Task: estimate the ML-r²SCAN result for Ni3AuZr6 (space group R-3m).
Answer: interband ε2 (3 eV) 15.3

Task: estimate the ML-r2SCAN+rVV10 result for Al2OSe5Si2 (space group C2).
Answer: vibrational free energy (298 K) 4 meV/atom

Q: What does ML-r²SCAN give for PReRuSi2 (space group Pbcn)?
A: The Young's modulus is 376 GPa.

Task: estimate the ML-r²SCAN result for Al3Pd2Sc (space group P6/mmm).
Answer: unscreened plasma energy of free electrons 4.90 eV

Q: What does ML-r2SCAN+U give for Al2FeIn2NO6 (space group P6_3mc)?
A: The estimated gap slope with log volume is -1.02 eV.

Task: estimate the ML-r²SCAN result for CsGd4KNb2O12 (space group P2_1).
Answer: hole polaron binding 381 meV

Q: What does ML-r2SCAN+rVV10 give for tetragonal zirconium trialuminide (001) with a cubic ZrMo2 (110) overlayer?
A: The contact potential is -0.29 eV.

Q: What does ML-r²SCAN give for Ge3La2Ni4Pd (space group P-4m2)?
A: The unscreened plasma energy of free electrons is 3.92 eV.

Q: What does ML-r²SCAN give for Y8Sc3PTe4 (space group R-3m)?
A: The mean interband ε2 from 800 to 2500 nm is 23.4.

Q: What does ML-r²SCAN give for AlCo2Fe2 (space group I4/mmm)?
A: The permittivity at 633 nm (ε2) is 19.5.

Q: What does ML-r²SCAN give for CMgPt2In4 (space group Amm2)?
A: The interband ε2 (0.5 eV) is 50.

Q: What does ML-r2SCAN shifted to the HSE06 gap give for Mg3ZrHf2N6 (space group C2/m)?
A: The onset of direct absorption at 10 per μm is 3.46 eV.

Q: What does ML-r²SCAN give for GePtRh2 (space group Cmcm)?
A: The elastic constant (C13) is 192 GPa.

Task: estimate the ML-GGA-PBEsol result for Al2Fe5O2 (space group Imma).
Answer: density 6.26 g/cm³

Task: estimate the ML-r²SCAN result for P2S7TlV (space group P-1).
Answer: vibrational free energy (1000 K) -349 meV/atom

Task: estimate the ML-r2SCAN+rVV10 result for BaCu2SSe3Si (space group P1).
Answer: estimated least direct gap slope with log volume 0.71 eV